Approximate values from a learned model for possibly hypothetical materials (not simulated directly).

Compound	Space group	Case	Theory	Remark	Result
Mg2 O3 Zn1	P-3m1	-	ML-r2SCAN+rVV10	-	average LTC at room temperature excluding isotope scattering, from r2SCAN Boltzmann transport calculations 14 W/m-K
GaAsSb (Sb content 68.75%)/InAlAs (In content 31.25%) interface on a (110) InP substrate	-	-	ML-HSE06+SOC	this method failed a lab check	conduction-band edge of In$_{0.3125}$Al$_{0.6875}$As above that of GaAs$_{0.3125}$Sb$_{0.6875}$ 0.1 eV
cubic YZn(110) deposited on cubic TlBr(110)	-	-	ML-r2SCAN+rVV10 with HSE06 band edges	this method failed a lab check	electron barrier height -0.2 eV
Al2 Ge1 Mg1 P4	I-42m	substitutional sodium on the magnesium site	an ML model of the study of a defect (r2SCAN, against HSE06's band edges)	further charges may be stable	E$_f$(defect) at E$_F$ = (E$_V$ + E$_C$)/2 for the most favorable chemical potentials 1.6 eV
Ta$_{0.9}$Si$_{0.05}$Hf$_{0.05}$O$_{2.45}$ glass	-	-	ML-r2SCAN+rVV10	a learned potential made the glass	formation energy per atom -3.1 eV atom⁻¹
Sb$_{0.51}$Ge$_{0.39}$Te$_{0.1}$ glass	-	-	ML-r2SCAN+D3	a learned potential made the glass	estimated E$_g$ (without band tails) 1.0 eV
monolayer WSe2 on 1T-TaS2	-	-	ML-r2SCAN+rVV10 with HSE06 band edges	this method failed a lab check	electron barrier height 1.5 eV
amorphous Sn72Zn14Zr14 oxide	-	-	ML-r2SCAN+rVV10	a learned potential made the glass	Young's modulus (Y) 126 GPa
Mg3HfV16O36	I4	-	ML-r2SCAN+U	-	estimated E$_g$ 1.2 eV
In2 O9 Ra3 U1	P-3m1	-	ML-r2SCAN meta-GGA	-	static ε$_r$ 20
Al1 Zn1	Pmma	-	ML-r2SCAN meta-GGA	-	E$_f$ 0.0 eV atom⁻¹
O17 Ta2 Zr6	Ima2	substitutional tungsten on the tantalum site	ML-r2SCAN with HSE06 band edges	further charges may be stable	(+/0) defect level above the top of the valence band 3.6 eV
Al1 Hf6 N4	R-3m	(10-14)-oriented surface	ML-r2SCAN meta-GGA	-	vacuum work function 3.3 eV
Pb2 S1 Te1	R-3m	-	ML-r2SCAN, quasi-harmonic to first order	-	mean linear thermal expansion coefficient at room temperature from r2SCAN 24 10⁻⁶/K
Al4 C4 Ge1	P6$_3$mc	-	ML-r2SCAN meta-GGA	-	ε$_∞$ 7.3
GaP–a-ScTaO$_4$ interface	-	-	ML-r2SCAN with hybrid band edges	a learned potential made the glass; this method failed a lab check	conduction-edge offset (ScTaO$_4$ relative to GaP) 1.0 eV
AuPb2 on InGaP2(001)	-	-	ML-r2SCAN meta-GGA	-	interface energy per unit area 0.6 J/m²
MoMnTeO$_6$ in bilayer form	-	-	ML-r2SCAN+rVV10	this method failed a lab check	work of adhesion 0.54 J/m²
La2YAlB4O12	Pmm2	-	ML-r2SCAN+U	-	G-modulus 67 GPa
Si$_{0.52}$Al$_{0.27}$Sr$_{0.21}$O$_{1.66}$ glass	-	-	ML-r2SCAN with HSE06's shift	a learned potential made the glass; this method failed a lab check	estimated band gap energy by the Tauc method 6.4 eV
Co$_3$Cr electrode on a-ZrO$_2$	-	-	ML-r2SCAN meta-GGA	a learned potential made the glass	rigid work of separation 2.3 J/m²
Mg2 O4 Pd1	Pbca	Mg–Pd antisite pair, charge: 0	ML-r2SCAN meta-GGA	-	formation energy of a close antisite pair 1.4 eV
Be12 K2 Sc2 Se9 Te7	P-43m	(210)-oriented surface	ML-RPBE	-	ΔE_H (RPBE) 0.5 eV
O2 Zr3	P6$_1$22	-	ML-r2SCAN meta-GGA	-	compression modulus 181 GPa
Cd2 Mg3 P10 Sr5	Fmmm	substitutional selenium on the phosphorus site	ML-DD-RSH-CAM	further charges may be stable	(0/-) defect level above the top of the valence band 0.8 eV
Al1 Hf2 W1	P4/mmm	-	ML-r2SCAN meta-GGA	-	estimated E$_g$ 0.0 eV
Mo	Im-3m	dilute Au solute	ML-r2SCAN meta-GGA	-	dissolution energy from the elemental solute 1.3 eV
Fe2 La6 Pd5 Pt2 Rh3	P4/mmm	-	ML-r2SCAN meta-GGA	-	compression modulus 105 GPa
Hf5 Sb3	R3m	-	ML-r2SCAN meta-GGA	-	estimated E$_g$ 0.0 eV
C$_{0.94}$B$_{0.06}$ glass (mass density 2.910 g cm⁻³)	-	-	ML-r2SCAN+rVV10	a learned potential made the glass	formation energy per atom 0.6 eV atom⁻¹
N2 Zn1 Zr1	P-42$_1$m	(100)-oriented surface	ML-r2SCAN+rVV10	-	surface formation energy 1.8 J/m²
Rh1 Si1 Sn1	Pmn2$_1$	-	ML-r2SCAN meta-GGA	-	estimated E$_g$ 0.0 eV